Properties predicted by machine learning for real and hypothetical materials:

Nb₃Rh/SiGe(100) interface / ML-r²SCAN with HSE06 band edges (remark: this method failed a lab check) / n-type Schottky barrier height: 0.58 eV
MoP/Si(111) interface, with segregated Ga / ML-r²SCAN with HSE06 band edges (remark: this method failed a lab check) / n-type Schottky barrier height: 0.56 eV
Ti₃Ga/CdTe(001) interface / ML-r²SCAN with HSE06 band edges (remark: this method failed a lab check) / n-type Schottky barrier height: 0.40 eV
AuAl₂/ZnO(0001) interface / ML-r²SCAN with HSE06 band edges (remark: this method failed a lab check) / n-type Schottky barrier height: -0.85 eV
VNi3 on Si(110) / ML-r²SCAN with HSE06 band edges (remark: this method failed a lab check) / n-type Schottky barrier height: 0.55 eV
HfRh3 on N-terminated diamond(111) / ML-r²SCAN with HSE06 band edges (remark: this method failed a lab check) / n-type Schottky barrier height: 1.47 eV
VNi3 on Ge(110) / ML-r²SCAN with HSE06 band edges (remark: this method failed a lab check) / n-type Schottky barrier height: 0.53 eV
ScNi/4H-SiC(0001̄) interface / ML-r²SCAN with HSE06 band edges (remark: this method failed a lab check) / n-type Schottky barrier height: 1.35 eV
CuS on O-terminated diamond(001) / ML-r²SCAN with HSE06 band edges (remark: this method failed a lab check) / n-type Schottky barrier height: 2.62 eV
Fe₃Ge/4H-SiC(0001̄) interface / ML-r²SCAN with HSE06 band edges (remark: this method failed a lab check) / n-type Schottky barrier height: 1.31 eV
PdSn/AlSb(001) interface / ML-r²SCAN with HSE06 band edges (remark: this method failed a lab check) / n-type Schottky barrier height: 0.94 eV
NbCo₂Ga/Si(100) interface / ML-r²SCAN with HSE06 band edges (remark: this method failed a lab check) / n-type Schottky barrier height: 0.44 eV
Ta₂Co/GaN(0001) interface / ML-r²SCAN with HSE06 band edges (remark: this method failed a lab check) / n-type Schottky barrier height: 0.46 eV
Ni₃Si/CdS(0001) interface / ML-r²SCAN with HSE06 band edges (remark: this method failed a lab check) / n-type Schottky barrier height: 0.23 eV
RhGe/4H-SiC(0001̄) interface / ML-r²SCAN with HSE06 band edges (remark: this method failed a lab check) / n-type Schottky barrier height: 1.29 eV
Ti₂Pd/InP(110) interface / ML-r²SCAN with HSE06 band edges (remark: this method failed a lab check) / n-type Schottky barrier height: 0.28 eV